Estimates, from a fitted model

# ML-estimated unit-cell parameter c [nm]; ML-estimated bulk modulus B [GPa]; ML-estimated enthalpy of formation ΔH_f [eV per atom]; ML-estimated hardness [GPa]
R-3c Rb4V6W3O24 = 1.01 48 -2.4 4.37
R-3 Tl6MnI12 = 1.26 15 -0.58 0.489
P4/mnc Tl4ZnI6 = 1.01 15 -0.66 0.453
I4/mcm CaAg9Sn4 = 1.01 75 -0.14 2.60
I4/mmm CaFe2As1.89P0.11 = 1.18 64 -0.60 3.58
I41/a Sn0.4Ca0.3Sr0.15Fe0.15MoO4 = 1.18 90 -2.2 5.7
I4/mmm MnTm2Ge2Ga4 = 1.59 90 -0.54 3.25
I4/mmm HoAl2S5 = 1.17 74 -1.7 3.67